Q: What does ML-r2SCAN+U give for the (01-12) surface of MgSn(BO3)2 (R-3)?
A: The predicted energy gap at the surface is 3.3 eV.

Task: estimate the ML-r2SCAN+U+rVV10 result for the (01-11) surface of VBr2 (P-3m1).
Answer: predicted energy gap at the surface 2.8 eV

Task: estimate the ML-DFT-r2SCAN result for the (130) surface of Ge2ON2 (Cmc21).
Answer: predicted energy gap at the surface 2.1 eV

Q: What does ML-DFT-r2SCAN give for a (100)-oriented surface of AlGa7Hg24Pt4O32 (Fm-3m, no. 225)?
A: The predicted energy gap at the surface is 0.6 eV.

Task: estimate the ML-r2SCAN+rVV10 result for a (110)-oriented surface of Cs2AgPF6 (Fm-3m, no. 225).
Answer: predicted energy gap at the surface 2.1 eV

Task: estimate the ML-DFT-r2SCAN result for a (11-20)-oriented surface of Ca2SeS (P6_3/mmc, no. 194).
Answer: predicted energy gap at the surface 2.5 eV

Q: What does ML-r2SCAN+rVV10 give for the (001) surface of AgC2N3 (Pnma)?
A: The predicted energy gap at the surface is 3.7 eV.

Q: What does ML-r2SCAN+rVV10 give for the (110) surface of MgInGaTe4 (I-4)?
A: The predicted energy gap at the surface is 1.5 eV.

Task: estimate the ML-r2SCAN+rVV10 result for a (331)-oriented surface of potassium sulfide K2S (Fm-3m, no. 225).
Answer: predicted energy gap at the surface 2.3 eV

Task: estimate the ML-DFT-r2SCAN result for the (001) surface of CuAlTeS (Cc).
Answer: predicted energy gap at the surface 1.4 eV

Task: estimate the ML-DFT-r2SCAN result for a (31-1)-oriented surface of strontium platinum oxide Sr2Pt3O8 (C2/m, no. 12).
Answer: predicted energy gap at the surface 0.1 eV

Task: estimate the ML-r2SCAN+U+rVV10 result for a (100)-oriented surface of MgCuRe2Tc2O16 (P4/mmm, no. 123).
Answer: predicted energy gap at the surface 1.4 eV

Task: estimate the ML-DFT-r2SCAN result for a (010)-oriented surface of Sn3Ge2B4S12 (Amm2, no. 38).
Answer: predicted energy gap at the surface 1.7 eV

Task: estimate the ML-DFT-r2SCAN result for a (101)-oriented surface of Cu2BaGeS4 (I-42m, no. 121).
Answer: predicted energy gap at the surface 1.1 eV

Q: What does ML-DFT-r2SCAN give for a (100)-oriented surface of silver rhodium tin oxide AgRhSnO4 (I-4, no. 82)?
A: The predicted energy gap at the surface is 0.3 eV.

Task: estimate the ML-DFT-r2SCAN result for a (100)-oriented surface of B2Mo3O12 (Pbcn, no. 60).
Answer: predicted energy gap at the surface 3.4 eV

Task: estimate the ML-DFT-r2SCAN result for a (110)-oriented surface of lithium nickel niobium oxide LiNiNbO4 (P4_322, no. 95).
Answer: predicted energy gap at the surface 3.1 eV

Q: What does ML-DFT-r2SCAN give for the (0001) surface of AgCu3I4 (R3m)?
A: The predicted energy gap at the surface is 1.5 eV.

Task: estimate the ML-DFT-r2SCAN result for a (001)-oriented surface of barium yttrium lithium sulfide Ba2YLi5S6 (C2/m, no. 12).
Answer: predicted energy gap at the surface 2.6 eV

Q: What does ML-DFT-r2SCAN give for a (11-20)-oriented surface of gallium phosphide GaP (P6_3mc, no. 186)?
A: The predicted energy gap at the surface is 1.6 eV.

Task: estimate the ML-DFT-r2SCAN result for a (10-2)-oriented surface of LaMgB5O10 (P2_1/c, no. 14).
Answer: predicted energy gap at the surface 4.9 eV

Q: What does ML-DFT-r2SCAN give for a (110)-oriented surface of Si2BiAsO8 (Cmc2_1, no. 36)?
A: The predicted energy gap at the surface is 3.3 eV.

Q: What does ML-r2SCAN+rVV10 give for a (001)-oriented surface of Li8Sb2Se (Immm, no. 71)?
A: The predicted energy gap at the surface is 1.1 eV.

Q: What does ML-DFT-r2SCAN give for a (11-23)-oriented surface of lanthanum actinium hydride LaAcH6 (R3c, no. 161)?
A: The predicted energy gap at the surface is 1.4 eV.